1. Be<sub>7</sub>Ru<sub>4</sub>O<sub>15</sub>Br<sub>2</sub> [No. 166]: ML-HSE06 predicted energy gap 1.06 eV
2. Ca<sub>2</sub>AcCuS<sub>4</sub> [No. 63]: ML-HSE06+D3 predicted energy gap 2.10 eV